Estimated by a model fitted to DFT

At the ML-predicted r2SCAN+rVV10 level, orthorhombic YFeO3 (110) on α-GaF3 (01-12) shows a work of separation of 1.6 J/m².

According to ML-predicted r2SCAN+rVV10, orthorhombic LaRh (010) on t-ZrO2 (100) (remark: this method failed a lab check: work of separation) has a work of separation of 1.38 J/m².

At the ML-predicted r2SCAN+rVV10 level, A15 Nb3Te (110) on hexagonal LaSeF (0001) (remark: this method failed a lab check: work of separation) shows a work of separation of 1.32 J/m².

At the ML-predicted r2SCAN+rVV10 level, rhombohedral Ti2O3 (01-12) on monoclinic HfZrO4 (10-2) [ferroelectric hafnia (210)] (remark: this method failed a lab check: work of separation) shows a work of separation of 2.22 J/m².

According to ML-predicted r2SCAN+rVV10, orthorhombic Rh2O3 (100) on tetragonal Cu2ZnGeS4 (001) has a work of separation of 1.54 J/m².

At the ML-predicted r2SCAN+rVV10 level, B-type pentoxide-type Nb2O5 (110) covered by La (111) (remark: this method failed a lab check: a work of adhesion's change between two substrates) shows a work of separation of 2.88 J/m².

According to ML-predicted r2SCAN+rVV10, P-6m2 NbN(10-10) on P42/mnm ZnF2(101) (remark: this method failed a lab check: work of separation) has a work of separation of 0.88 J/m².

According to ML-predicted r2SCAN+rVV10, hexagonal Zr (10-10) on tetragonal MnIr (101) has a work of separation of 4.22 J/m².